AlAuS$_{2}$ (space group Ibam, no. 72) by ML-r²SCAN+rVV10 → bulk modulus K 36.6 GPa